# Neural-network predictions (not simulated directly)

Crystal & Space group & Method & Result \\
\hline
monolayer SnS2/Cu(111) & - & ML-r²SCAN+rVV10 & unrelaxed work of separation 1.96 J/m² \\
Nb15ZnNi4Pt & P2/m, #10 & ML-r²SCAN & estimated band gap 0.00 eV \\
Mo6AgC & R-3 & ML-r²SCAN & shear modulus 95 GPa \\
NaCuPaS3 & Cmcm, #63 & ML-r²SCAN and r²SCAN+rVV10 & electronic permittivity 6.21 \\